Surrogate-model predictions

According to ML-predicted HSE06 hybrid DFT, the N_{B}–Clᵢ pair in h-BN [P6₃/mmc, hexagonal] (remark: shallow levels aren't counted) has a transition level above valence band (0/-1) of 4.08 eV.
According to estimated HSE06 hybrid DFT, Sn migration by the interstitial mechanism in In2O3 [Ia-3] (bixbyite, charge 0) has a migration barrier of 1.21 eV.
According to ML-HSE06 hybrid DFT, the N_{P}–Kᵢ pair in zincblende GaP [F4̄3m, cubic] has a binding energy (positive if they attract) (N_P(0) + K_i(+1) + 2 e⁻ → N_P–K_i(-1)) of 0.25 eV.
According to ML-predicted HSE06 hybrid DFT, the Na_{Si}–Cuᵢ pair in diamond cubic Si (remark: shallow levels aren't counted) has a transition level above valence band (0/-1) of 1.07 eV.
At the surrogate HSE06 hybrid DFT level, interstitial Cu next to interstitial Na in alpha-quartz SiO2 [P3221] (remark: shallow levels aren't counted) shows a transition level above valence band (+3/+2) of 0.91 eV.
According to ML-predicted HSE06 hybrid DFT, the O_{C}–Zr_{C} pair in 4H-SiC (remark: shallow levels aren't counted) has a transition level above valence band (+4/+3) of 0.04 eV.
At the ML-estimated HSE06 hybrid DFT level, Seᵢ diffusion in α-quartz GeO₂ [P3₁21, trigonal] (q=-2) shows a migration barrier of 0.75 eV.
According to surrogate HSE06 hybrid DFT, the Y_{Ga}–Cᵢ pair in zincblende GaSb (remark: shallow levels aren't counted) has a transition level above valence band (+2/0) of 0.01 eV.